None of the values below was calculated or measured; each is a machine-learned estimate of what the named method would yield. Some random noise has been added.

The short answer is that the ML-HSE06 pair dissociation energy (energy needed to split the neutral pair into isolated neutral defects) for the W_i defect immediately neighbouring a single Mg atom replacing Si in SiGe is about 1.7 eV.
ML-HSE06 predicts the binding energy (energy released when two neutral defects form a neutral pair) for the Ba-on-Si substitution and Ni occupying one Si site in adjacent positions in the Si lattice to be 1.7 eV.
Within the ML-HSE06 approximation, the interstitial trapping energy for the complex formed when C at an interstitial site joins a cluster of three P substituted next to a vacancy in germanium (remark: all defects neutral) takes the value 1.9 eV.
For substitutional Ca on the Si site directly beside Pt at a site normally held by Si in silicon (remark: all defects neutral), the binding energy at the ML-HSE06 level of theory is 1.6 eV.
Applied to Ge (Fd-3m) with an interstitial H atom sitting right next to a substitutional Cu atom, ML-HSE06 gives the pair dissociation energy (energy needed to split the neutral pair into isolated neutral defects) as about 1.9 eV.
Entry for interstitial Hf added to the Zn4V cluster in germanium: ML-HSE06 interstitial detachment energy (cost of moving the added interstitial far from the cluster, all species neutral) = 2.40 eV.
We report the ML-HSE06 interstitial-to-cluster binding energy for interstitial Ru added to a dopant-vacancy complex of composition AsV in Ge (remark: all defects neutral) as 3.73 eV.
System: an interstitial Li atom trapped by a vacancy whose nearest neighbours include three S in Ge (remark: all defects neutral); functional: ML-HSE06; interstitial trapping energy: 2.3 eV.
Here the trapping energy (energy released when the neutral cluster binds one more neutral interstitial) for silicon containing F at an interstitial site attached to the vacancy-dopant cluster Sn3V is given by ML-HSE06 as 2.7 eV.
The short answer is that the ML-HSE06 sequential binding energy (energy with which the preformed neutral cluster holds one further neutral interstitial) for an interstitial C atom bound to a monovacancy with four Zn substituted in its first shell in germanium is 3.0 eV.
Estimated pair binding energy for an extra Zr atom between lattice sites and the Hf-on-Ge substitution in adjacent positions in the germanium lattice (remark: all defects neutral) (ML-HSE06): 1.3 eV.
The table lists the ML-HSE06 complex binding energy (sum of the two neutral formation energies minus that of the neutral pair) for germanium containing La substituting for Ge and Na on the Ge sublattice as nearest neighbours as 2.5 eV.
